Estimated by a model fitted to DFT

formula & functional & remark & work of separation [J m⁻²] \\
\hline
wolframite InNbO4(110)/orthorhombic CaSO4(001) junction & ML-r2SCAN+rVV10 & - & 0.6 \\
cubic ScB12(100)/cubic Nb3Ge(110) junction & ML-r2SCAN+rVV10 & - & 5 \\
orthorhombic CsS(101)/M'-GdTaO4(001) junction & ML-r2SCAN+rVV10 & - & 0.3 \\
rhombohedral Ni3S2(10-11)/hexagonal BeO(10-10) junction & ML-r2SCAN+rVV10 & this method failed a lab check: work of separation & 0.5 \\
TiSi2-type RuAl2(001)/orthorhombic BaH2(001) junction & ML-r2SCAN+rVV10 & - & 1.2 \\
cubic NbO(100)/cubic LuRh2(110) junction & ML-r2SCAN+rVV10 & - & 3.9 \\
Ag(111)–VN(110) (rock salt type) interface & ML-r2SCAN+rVV10 & this method has passed no lab check, and failed one on pairs that react & 2 \\
Fm-3m NbN(100) on P42/mnm MgH2(100) & ML-r2SCAN+rVV10 & this method failed a lab check: work of separation & 1.3 \\